Surrogate-model predictions

At the ML-r²SCAN+rVV10 level, the Cr3Si(100)/Ta(100) interface shows a work of separation of 4.93 J/m².

According to ML-r²SCAN+rVV10, the ThNi2(10-11)/Mg(10-10) interface has a work of separation of 2.09 J/m².